Surrogate-model predictions

Q: What does ML-predicted HSE06 give for Mg on Hf's site next to P on Hf's site in monoclinic HfO2?
A: The equilibrium binding energy at the host's own trapped hole's level is 0.43 eV.